Surrogate-model predictions

Calculations on Fe migration by the interstitial mechanism in ZnTe (space group F-43m) (zinc-blende, charge +3) with estimated r²SCAN yield a migration barrier of 0.67 eV.
Calculations on I_i diffusion in monoclinic ZrO2 (space group P21/c, No. 14) (charge state +1) with surrogate r²SCAN yield a migration barrier of 1.83 eV.
Calculations on Ta migration by the interstitial mechanism in SiC (space group P63mc) (4H, charge +1) with surrogate r²SCAN yield a migration barrier of 2.25 eV.
Calculations on Lu_i diffusion in corundum Al2O3 (space group R-3c, No. 167) (charge state +3) with ML-r²SCAN yield a migration barrier of 4.15 eV.